Surrogate-model predictions

Q: What does ML-HSE give for an As–Ba defect pair (AsMo–BaMo) in molybdenite (MoS2) (space group P63/mmc) (remark: shallow levels aren't counted)?
A: The trap level E_t − E_v (0/-) is 0.24 eV.

Q: What does estimated HSE give for a C–Sc defect pair (CSi–ScSi) in beta-Si3N4 (remark: shallow levels aren't counted)?
A: The trap level E_t − E_v (-/2-) is 4.54 eV.

Task: estimate the ML-HSE result for N on As's site next to a vacancy of Al in zinc-blende AlAs (space group F-43m) (remark: shallow levels aren't counted).
Answer: trap level E_t − E_v (0/-) 0.46 eV

Q: What does ML-HSE give for an Ag–K defect pair (Ag_Ge–K_i) in zinc-blende Si0.5Ge0.5 (space group F-43m) (ordered alloy) (remark: shallow levels aren't counted)?
A: The trap level E_t − E_v (0/-) is 0.59 eV.

Task: estimate the ML-estimated HSE result for Li on Ce's site next to N on O's site in ceria (CeO2) (space group Fm-3m) (remark: shallow levels aren't counted).
Answer: trap level E_t − E_v (0/3-) 2.43 eV

Task: estimate the ML-HSE result for a Si–Cu defect pair (Si_C–Cu_i) in cubic diamond (C) (remark: shallow levels aren't counted).
Answer: trap level E_t − E_v (0/-) 4.2 eV

Task: estimate the ML-HSE result for a Mg–Zr defect pair (MgSi–ZrSi) in orthorhombic N2 O1 Si2 (space group Cmc21) (remark: shallow levels aren't counted).
Answer: trap level E_t − E_v (0/-) 1.64 eV

Task: estimate the ML-estimated HSE result for a Mg–P defect pair (MgZr–PSi) in zircon (ZrSiO4) (remark: shallow levels aren't counted).
Answer: trap level E_t − E_v (-/3-) 6.14 eV

Task: estimate the ML-estimated HSE result for a C–Li defect pair (C_Hf–Li_i) in monoclinic HfO2 (space group P21/c) (remark: shallow levels aren't counted).
Answer: trap level E_t − E_v (+/-) 3.88 eV

Task: estimate the estimated HSE result for a Hf–Fe defect pair (Hf_Si–Fe_i) in low quartz (SiO2) (remark: shallow levels aren't counted).
Answer: trap level E_t − E_v (+/0) 4.14 eV

Task: estimate the ML-predicted HSE result for a Si–Li defect pair (Si_Sn–Li_i) in rutile SnO2 (remark: shallow levels aren't counted).
Answer: trap level E_t − E_v (2+/+) 0.16 eV

Task: estimate the estimated HSE result for a Na–Fe defect pair (Na_Zn–Fe_i) in monoclinic indium gallium zinc oxide InGaZnO4 (space group P2/m) (ordered alloy) (remark: shallow levels aren't counted).
Answer: trap level E_t − E_v (+/0) 2.1 eV

Q: What does ML-HSE give for Ga on N's site next to Ge on Al's site in wurtzite AlN (space group P63mc) (remark: shallow levels aren't counted)?
A: The trap level E_t − E_v (2+/+) is 1.56 eV.

Q: What does ML-predicted HSE give for an Ag–Li defect pair (AgAl–LiAl) in corundum (Al2O3) (remark: shallow levels aren't counted)?
A: The trap level E_t − E_v (2+/+) is 0.19 eV.

Task: estimate the estimated HSE result for Ti on C's site next to interstitial Co in 4H-SiC (space group P63mc) (remark: shallow levels aren't counted).
Answer: trap level E_t − E_v (3+/2+) 0.28 eV

Task: estimate the estimated HSE result for a W–N defect pair (W_Ga–N_i) in α-GaN (remark: shallow levels aren't counted).
Answer: trap level E_t − E_v (+/0) 2.39 eV

Q: What does ML-predicted HSE give for interstitial Fe next to interstitial Ni in diamond cubic Si (space group Fd-3m) (remark: shallow levels aren't counted)?
A: The trap level E_t − E_v (+/0) is 0.74 eV.

Q: What does ML-HSE give for a Ca–W defect pair (CaZr–WZr) in baddeleyite (ZrO2) (remark: shallow levels aren't counted)?
A: The trap level E_t − E_v (3+/2+) is 0.21 eV.

Task: estimate the ML-HSE result for a Mo–N defect pair (MoGa–NO) in beta-Ga2O3 (space group C2/m) (remark: shallow levels aren't counted).
Answer: trap level E_t − E_v (0/-) 3.9 eV

Task: estimate the surrogate HSE result for a Cd–N defect pair (Cd_Y–N_i) in cubic Y2O3 (space group Ia-3) (remark: shallow levels aren't counted).
Answer: trap level E_t − E_v (4+/2+) 0.11 eV

Task: estimate the surrogate HSE result for Ca on W's site next to Te on S's site in 2H-WS2 (space group P63/mmc) (remark: shallow levels aren't counted).
Answer: trap level E_t − E_v (-/2-) 0.82 eV

Q: What does estimated HSE give for a Ga–Fe defect pair (Ga_W–Fe_i) in 2H-WSe2 (remark: shallow levels aren't counted)?
A: The trap level E_t − E_v (0/-) is 0.28 eV.

Q: What does surrogate HSE give for a Ca–Cl defect pair (CaLa–ClO) in hexagonal La2O3 (remark: shallow levels aren't counted)?
A: The trap level E_t − E_v (0/-) is 5.1 eV.

Task: estimate the ML-estimated HSE result for a La–P defect pair (LaB–PN) in h-BN (remark: shallow levels aren't counted).
Answer: trap level E_t − E_v (-/2-) 5.38 eV

Q: What does ML-estimated HSE give for a P–Sn defect pair (PGa–SnGa) in GaSb-I (remark: shallow levels aren't counted)?
A: The trap level E_t − E_v (3+/+) is 0.15 eV.

Task: estimate the surrogate HSE result for a Fe–H defect pair (Fe_i–H_i) in B4 ZnO (remark: shallow levels aren't counted).
Answer: trap level E_t − E_v (3+/2+) 0.84 eV

Task: estimate the surrogate HSE result for an Al–O defect pair (AlSi–OHf) in hafnon (HfSiO4) (remark: shallow levels aren't counted).
Answer: trap level E_t − E_v (4-/5-) 5.65 eV

Task: estimate the ML-predicted HSE result for a Cl–F defect pair (ClO–FO) in alpha-BeO (remark: shallow levels aren't counted).
Answer: trap level E_t − E_v (0/2-) 8.21 eV

Q: What does ML-estimated HSE give for a F–Na defect pair (FS–NaZn) in sphalerite (ZnS) (remark: shallow levels aren't counted)?
A: The trap level E_t − E_v (0/2-) is 3.14 eV.

Q: What does ML-HSE give for an I–Se defect pair (IO–SeO) in monoclinic ordered Hf0.5Zr0.5O2 (space group Pc) (ordered alloy) (remark: shallow levels aren't counted)?
A: The trap level E_t − E_v (5+/3+) is 1.01 eV.

Q: What does surrogate HSE give for a Br–W defect pair (BrO–WCu) in cuprite (Cu2O) (remark: shallow levels aren't counted)?
A: The trap level E_t − E_v (0/-) is 1.96 eV.

Q: What does surrogate HSE give for a Cd–Ni defect pair (CdB–NiB) in cubic BAs (space group F-43m) (remark: shallow levels aren't counted)?
A: The trap level E_t − E_v (0/-) is 0.72 eV.